# Estimates from a network trained on simulations for known or invented materials (not simulated directly)

formula  symmetry  case  theory  result
orthorhombic AlIn2As3  #31  (0 1 0) surface  ML-DFT-r2SCAN  adsorption energy E_ads of F at the r2SCAN level -0.1 eV
orthorhombic ZnCo7N2  #61  (0 0 1) surface  ML-RPBE  DFT (RPBE) adsorption energy for H* -0.3 eV
Zn15MgSe15  Pmn21  (010) surface  an ML model of the study of adsorption in HSE06+D4 (starting from r2SCAN's structures)  HSE06-D4 Ead of S 0.5 eV
tetragonal FeBa2N4  #139  (0 0 1) surface  an ML model of the study of adsorption in HSE06+D4 (starting from r2SCAN's structures)  CO adsorption energy (HSE06+D4) -1.0 eV
Sb2ReAl3  R-3m  (02-21) surface  ML-RPBE  DFT (RPBE) adsorption energy for N* -0.5 eV
monoclinic Sc35In35PbO  #6  (0 0 1) surface  ML-RPBE  OH adsorption energy using the revised PBE functional of Hammer, Hansen and Nørskov -1.4 eV
Mg2Mn6Zn3Ru  Cmmm  (010) surface  ML-RPBE  DFT (RPBE) adsorption energy for H* -0.3 eV
monoclinic LaSiC6  #10  (0 0 1) surface  ML-RPBE  DFT (RPBE) adsorption energy for O* -0.1 eV
Ti2ZnC  R-3m  (10-17) surface  ML-DFT-r2SCAN  NH3 adsorption energy (r2SCAN) -1.4 eV
cubic Zn3Si  #221  (1 1 1) surface  ML-RPBE  DFT (RPBE) adsorption energy for C* 3.6 eV
monoclinic Os3RuTi4  #12  (1 0 0) surface  an ML model of the study of adsorption in HSE06 (starting from r2SCAN's structures)  O adsorption energy (HSE06) -2.3 eV
rhombohedral Cr3Na5Rb2GeAs6  #166  (01-12) surface  an ML model of the study of adsorption in HSE06 (starting from r2SCAN's structures)  S adsorption energy (HSE06) -1.2 eV
Zn4GaAl  P-6m2  (10-11) surface  ML-RPBE  DFT (RPBE) adsorption energy for H* 0.4 eV
BeFe2O4  P4122  (001) surface  an ML model of the study of adsorption in HSE06+D4 (starting from r2SCAN's structures)  OH adsorption energy (HSE06+D4) 0.6 eV
orthorhombic Zr2Zn3O7  #36  (0 1 1) surface  an ML model of the study of adsorption in HSE06+D4 (starting from r2SCAN's structures)  HSE06-D4 Ead of F 0.9 eV
rhombohedral AlIr  #166  (0001) surface  ML-RPBE  CH3 adsorption energy using the revised PBE functional of Hammer, Hansen and Nørskov 0.7 eV